Surrogate-model predictions

When the -2 state of Te interstitial in quartz-type GeO2 is calculated with ML-estimated r2SCAN, the hopping barrier for long-range diffusion is 0.83 eV.

We ran ML-predicted r2SCAN on vacancy-assisted Zn on Si sites (with V_Si) in NiSi2 in Fm-3m (fluorite-type) and found that its migration energy is 1.79 eV.

When Mn interstitial in charge state +2 in Al2O3 (corundum) is calculated with estimated r2SCAN, the hopping barrier for long-range diffusion is 3.51 eV.

We ran ML-r2SCAN on vacancy-mediated Mn diffusion in TiO2 in P42/mnm (rutile, on Ti's site, paired with a vacancy of Ti, charge -1) and found that its migration barrier is 2.11 eV.

We ran ML-r2SCAN on the interstitial Cl atom, q = +3 in Sc2O3 (bixbyite) and found that its long-range migration barrier is 1.88 eV.

We ran ML-estimated r2SCAN on Ta(i) in charge state +2 in In2O3 in Ia-3 (bixbyite) and found that its activation energy for migration is 1.72 eV.

We ran ML-predicted r2SCAN on W_Si + V_Si complex in TiSi2 in Fddd (C54) and found that its migration barrier is 1.71 eV.

We ran ML-predicted r2SCAN on the -1 state of Mn_Hf with a neighbouring V_Hf in HfO2 (polar orthorhombic) and found that its migration barrier is 2.63 eV.

We ran ML-r2SCAN on interstitial Be atoms in the +2 charge state in WS2 in P63/mmc (bulk 2H) and found that its activation energy for migration is 0.62 eV.

When vacancy-mediated vanadium diffusion on the N sublattice in rock-salt TiN is calculated with ML-DFT-r2SCAN, the migration barrier is 4.1 eV.

When the Ag_Si-V_Si pair in fluorite-type CoSi2 is calculated with ML-predicted r2SCAN, the migration barrier is 1.82 eV.

We ran surrogate r2SCAN on the +2 state of C_O bound to a nearest-neighbour O vacancy in Y3Al5O12 (garnet) and found that its activation energy for migration is 1.6 eV.

We ran ML-HSE06 on Re migration by the interstitial mechanism in SrTiO3 in I4/mcm (tetragonal, charge +3) and found that its migration barrier is 2.04 eV.

We ran surrogate HSE06 on Ag in interstitial configuration carrying total charge +2 in ZrO2 (tetragonal) and found that its migration barrier is 1.85 eV.

When Ca atom at an interstitial site in the +2 charge state in Cu2O (cuprite) is calculated with surrogate r2SCAN, the long-range migration barrier is 0.33 eV.

When the +2 state of interstitially diffusing Ru in orthorhombic Si2N2O is calculated with ML-HSE06, the kinetic barrier to long-range diffusion is 0.98 eV.